ML estimates for materials that may not exist

ML-r²SCAN+rVV10 with HSE06 band edges run on film of cubic VTc(110) on cubic KZnF₃(100) (remark: this method failed a lab check) finished: n-type Schottky barrier height = 2.15 eV
ML-r²SCAN+rVV10 with HSE06 band edges run on film of orthorhombic ZrSi₂(010) on rhombohedral BaGeF₆(112̄0) (remark: this method failed a lab check) finished: n-type Schottky barrier height = 1.11 eV